Machine-learning estimates for materials that may not exist

According to ML-r2SCAN meta-GGA, Cu3Se2 on CdS(0001) has an interface energy of 0.31 J/m². At the ML-r2SCAN meta-GGA level, Ni₃B in contact with ZnO (0001̄) shows an interface energy of 1.73 J/m².